Properties predicted by machine learning for real and hypothetical materials:

Calculations on monoclinic As4FeMgO12 (C2/c, #15) with ML-r2SCAN+U yield a Debye temperature from the mean phonon frequency of 804 K.

With ML-r2SCAN, we obtain for monoclinic CaCu2S2Se2Si (P2_1, #4) an absolute value of the hydrostatic piezoelectric charge coefficient of 3.63 pC/N.